# A fitted model's guesses for possibly hypothetical materials

| compound | space group | method | spin-splitting parameter α of the valence band [eV Å] |
|---|---|---|---|
| SrPdP2O8 | #164 | ML-r²SCAN+SOC | 0.000 |